The (010) surface plane of S<sub>4</sub>WZn (P2/c, No. 13) was studied in ML-RPBE, where its OH adsorption energy (RPBE) equals 1.27 eV. The (031) surface of InCo7N16 (Pnnm) was studied in ML-RPBE, where its E<sub>ads</sub>(O) from RPBE equals 1.09 eV. The (0001) surface plane of Cd<sub>2</sub>NSc<sub>2</sub> (P-3m1, No. 164) was studied in ML-DFT-r2SCAN, where its meta-GGA (r2SCAN) adsorption energy for *N equals 1.43 eV. The (100) surface plane of AlLi<sub>4</sub>Pd<sub>3</sub> (Immm, No. 71) was studied in ML-RPBE, where its OH adsorption energy (RPBE) equals -1.53 eV.